Machine-learning estimates, not calculations

With ML-estimated r²SCAN+rVV10, we obtain for a film of Cd(0001) on α-cristobalite-structured SiO2(101) (remark: this method failed a lab check: a work of adhesion's change between two substrates) an ideal work of separation (W_sep) of 0.27 J/m².

Calculations on the V8N(100) [P4_2/mnm]/RuAl(110) [Pm-3m] interface with ML-estimated r²SCAN+rVV10 yield a separation work of 6.08 J/m².

With ML-estimated r²SCAN+rVV10, we obtain for the Al5C3N(0001) [P6_3/mmc]/MgPSe3(0001) [R-3] interface a separation work of 0.35 J/m².

Calculations on the Mo3Ga(100) [Pm-3n]/MoGe2(101) [Pnma] interface with ML-estimated r²SCAN+rVV10 yield a separation work of 3.92 J/m².

Calculations on the TiN(100) [Fm-3m]/FeNi(101) [P4/mmm] interface with ML-estimated r²SCAN+rVV10 yield a separation work of 2.42 J/m².

Calculations on the TaN(100) [Fm-3m]/FeSn(0001) [P6/mmm] interface with ML-estimated r²SCAN+rVV10 yield a separation work of 2.9 J/m².

With ML-estimated r²SCAN+rVV10, we obtain for the CaZnF4(001) [I4_1/a]/SmSF(001) [P4/nmm] interface a separation work of 1.15 J/m².

Calculations on I4/mmm HfH2(112) on Pnnm FeP2(010) with ML-estimated r²SCAN+rVV10 (remark: this method failed a lab check: work of separation) yield a separation work of 2.47 J/m².